{"compound": "junction between Mg0.375Cd0.125Zn0.5O and aluminum nitride grown on ZnO(10−10)", "method": "ML-HSE06 with spin–orbit coupling", "remark": "this method failed a lab check", "hole barrier from the first layer into the second [eV]": 0.2}
{"compound": "Ag3Ni2", "space_group": "C2/m, no. 12", "method": "ML-DFT-r2SCAN", "formation energy [eV per atom]": 0.2}
{"compound": "MoNbZr", "space_group": "Imma, no. 74", "method": "ML-DFT-r2SCAN", "formation energy [eV per atom]": -0.1}
{"compound": "amorphous Si34Ca29Zr23B14 oxide", "method": "ML-r2SCAN+rVV10", "remark": "a learned potential made the glass", "Young's modulus [GPa]": 77}
{"compound": "a-Se50S32Ge12Ga6", "method": "ML-r2SCAN+D3", "remark": "a learned potential made the glass", "estimated gap without tail states [eV]": 1.7}
{"compound": "Li2Mg15Tb2", "space_group": "R-3m, no. 166", "system": "(0001) facet", "method": "ML-DFT-r2SCAN", "surface energy [J/m²]": 0.8}
{"compound": "CoCr4PdPt2Ti2", "space_group": "Fdd2, no. 43", "system": "(1 2 0) facet", "method": "ML-DFT-r2SCAN", "surface energy [J/m²]": 2.1}
{"compound": "MnSb4Te7", "space_group": "P-3m1", "system": "(11-20) surface", "method": "ML-r2SCAN+D4", "surface energy [J/m²]": 0.4}
{"compound": "amorphous SiO2/HfO2 stack with an oxide layer whose cations are 50% actinium and 50% scandium", "method": "ML-DFT-r2SCAN", "remark": "a learned potential made the glass; this method failed a lab check; the HfO2 is largely crystalline", "threshold shift [V]": -0.41}
{"compound": "CNS2Ti4", "space_group": "I-4, no. 82", "system": "neutral nitrogen monovacancy, N-rich", "method": "ML-DFT-r2SCAN", "formation energy [eV]": 3.6}
{"compound": "silicon(001) with a MgRh overlayer", "method": "ML-r2SCAN with HSE06 band edges", "remark": "this method failed a lab check", "electron barrier [eV]": 0.5}
{"compound": "Al2MgSe4", "space_group": "R-3m, no. 166", "system": "lithium atom occupying a magnesium lattice site", "method": "ML-DFT-HSE06", "remark": "further charges may be stable", "transition level above valence band (0/-1) [eV]": 0.4}